Formula  Symmetry  Case  Functional  Remark  Result
LaPt5 on GaN(10-10)  -  -  ML-r2SCAN meta-GGA  -  interfacial energy 1.1 J/m2
SrHfO3/KTaO3 on Ba0.5Pb0.5SnO3(001)  -  -  an ML model of a dielectric-dependent hybrid+SOC  this method failed a lab check  conduction-band edge of KTaO3 above that of SrHfO3 -2.3 eV
Ba0.5Pb0.5ZrO3/Ba0.5Pb0.5HfO3 interface, strained to LaYO3 (001)  -  -  an ML model of a dielectric-dependent hybrid+SOC  this method failed a lab check  valence-band edge of Ba0.5Pb0.5ZrO3 above that of Ba0.5Pb0.5HfO3 0.1 eV
Sr3GdRhO6  R-3  -  ML-GW (G0W0 from r2SCAN)  -  predicted Eg 4.0 eV
NbCr2 on Si(110), with interfacial Li  -  -  ML-r2SCAN meta-GGA  -  interfacial energy 0.3 J/m2
Ca2AlGe2  C2/m  (201) face  ML-r2SCAN meta-GGA  -  E_surf 0.7 J/m2
CsRbSr2Bi2  P4mm  temperature: 300  ML-r2SCAN+rVV10  -  lattice contribution to the thermal conductivity at room temperature (directional average, single isotope per element, r2SCAN + BTE) 0.7 W/mK
Y2Sc3Pt2  C2/m  -  ML-r2SCAN meta-GGA  -  formation enthalpy -0.8 eV/atom
K2NaSrCa2P3  P2_1/c  -  ML-HSE06 hybrid DFT  -  predicted Eg 2.3 eV
Rb6H4Se  Cmcm  -  ML-r2SCAN meta-GGA  -  bulk elastic modulus 12 GPa
Ce6Cu2ZrO16  Fddd  -  ML-r2SCAN+U and HSE06  -  static dielectric constant ε0 30
Bi2SSe2  R-3m  Bi and S on each other's sites, charge: 0  ML-r2SCAN+rVV10  -  formation energy of a close antisite pair 3.0 eV